# ML estimates for materials that may not exist (not calculations)

With ML-HSE06, we obtain for the (10-10) facet of BaYCa3GaO7 (space group P63mc, no. 186) (from the bulk band edges) an ionisation energy of 5.13 eV.
Calculations on CdCl2(0001) with a Cu3Au(100) overlayer with ML-r2SCAN+rVV10 (remark: this method failed a lab check) yield a work of separation of 0.43 J/m2.
Calculations on the (310) surface of Nb2GeB2 (space group P4/mbm) with ML-r²SCAN yield a vacuum work function of 4.23 eV.
Calculations on S on the Li site in LiGdSeS (space group R3m, no. 160) with ML-DD-RSH-CAM (remark: further charges may be stable) yield a charge-state transition level (+1/0) referenced to the VBM of 1.35 eV.
With ML-HSE06, we obtain for Mg18ScSe2 (space group Immm, no. 71) an estimated energy band gap of 0.00 eV.
Calculations on TmSc3O6 (space group Pnma, no. 62) with ML-r²SCAN yield a static k value of 22.7.
With ML-r²SCAN, we obtain for the (010) surface of Ba3HgO4 (space group Pmn21) a specific surface energy of 0.41 J/m2.
With ML-r2SCAN with HSE06's shift, we obtain for Si28.4B5.7Zn3.8O47.8N14.3 glass (remark: a learned potential made the glass; this method failed a lab check) an estimated Tauc optical gap of 5.22 eV.
With ML-PBEsol + SOC, we obtain for dimanganese nitride (space group P63/mmc, no. 194) a room-temperature resistivity of 83 uOhm cm.
With ML-r²SCAN, we obtain for copper(II) hydrogen selenite (space group P21/c, no. 14) a K_0 of 28.4 GPa.
With ML-r²SCAN, we obtain for AuCu on amorphous ZrO2 with 2 O/nm² between them (remark: a learned potential made the glass) a rigid work of separation of 1.93 J/m2.
With ML-r²SCAN, we obtain for the (021) facet of ScPd5Ga2 (space group I4/mmm, no. 139) a vacuum work function of 4.46 eV.